Predictions of a model fitted to DFT:

formula  space group  system  method  remark  result
Ga3In3Sc5La5  I4/mcm, no. 140  -  ML-r²SCAN  -  bulk resistivity at room temperature 199 μΩ-cm
Ag4LaSi2  Cmmm, no. 65  -  ML-r²SCAN  -  formation enthalpy -0.32 eV atom⁻¹
HfSiS(001) on top of Ti3Al(0001)  -  -  ML-r²SCAN+rVV10  this method failed a lab check  work of separation per unit area 2.29 J/m²
Ge–Te–S glass (32 at.% Ge, 39 at.% Te and 29 at.% S)  -  -  ML-r²SCAN+rVV10  a learned potential made the glass  mass density (ρ) 4.42 g/cm³
Sc16Ti8InSn3  R-3m  -  ML-r²SCAN  -  shear modulus of elasticity 43.4 GPa
C7Si6O18  R3, no. 146  -  ML-r²SCAN  -  formation enthalpy -1.90 eV atom⁻¹
Sc10Te15As3Rh5  I-42m  -  ML-rev-vdW-DF2  -  predicted energy band gap 0.00 eV
As–Te–Se glass (23 at.% As, 21 at.% Te and 56 at.% Se)  -  -  ML-HSE06  a learned potential made the glass  predicted band gap Eg excluding band-tail states 1.78 eV
VTiMnS4  Cm, no. 8  -  ML-r²SCAN  -  shear modulus of elasticity 46.3 GPa
Ga2MnTeS3  P1, no. 1  at T = 300 K  ML-r²SCAN+rVV10  -  lattice thermal conductivity without isotope scattering 7.1 W/mK
Be2Y2O5/GaAs  -  -  ML-r²SCAN with hybrid band edges  a learned potential made the glass; this method failed a lab check  CBO (barrier for electrons) 2.37 eV
CoPt(001) on a hexagonal MoTe2(0001) substrate  -  -  ML-r²SCAN+rVV10 with HSE06 band edges  this method failed a lab check  n-type Schottky barrier height 0.42 eV
amorphous Ta0.9As0.1O2.5 on GaN  -  -  ML-r²SCAN with hybrid band edges  a learned potential made the glass; this method failed a lab check  CBO (barrier for electrons) 1.29 eV
LaTa2O6  Pnma  (110) surface  ML-r²SCAN  -  surface energy σ 1.12 J/m²
Co(0001) on La2O3(0001) (A-type sesquioxide structure)  -  -  ML-r²SCAN+rVV10  this method failed a lab check  interface separation energy 1.24 J/m²
AgDySe2  I41md, no. 109  at T = 300 K  ML-r²SCAN  -  lattice thermal conductivity without isotope scattering 0.98 W/mK
Mn8Co2C  Pmmm  -  ML-r²SCAN  -  Drude plasma frequency 2.11 eV
β-Al0.25In0.5Ga1.25O3/β-In0.25Ga1.75O3 on β-Al0.25Ga1.75O3(001)  -  -  an ML model of a dielectric-dependent hybrid + spin-orbit coupling  this method failed a lab check  electron barrier from the first layer into the second layer 0.05 eV
Zr2Pd3 on Si(110)  -  -  ML-r²SCAN  -  interfacial energy 0.13 J/m²
Mn4AuZr  P6/mmm, no. 191  -  ML-r²SCAN  -  shear modulus of elasticity 61 GPa
PdCoSr3(010) slab  Imm2, no. 44  -  ML-r²SCAN  -  surface energy σ 0.38 J/m²
Sn6Ba2Li  P-3m1, no. 164  -  ML-GGA-PBEsol  -  shear modulus of elasticity 18.6 GPa
Fe2MnLa2SrO9  I4/mmm, no. 139  -  ML-HSE06  -  predicted energy band gap 2.49 eV
HgMg2SeS2  Cmc21, no. 36  selenium-on-mercury antisite (Se_Hg)  ML-HSE06  further charges may be stable  E(0/1+) - E_VBM 0.84 eV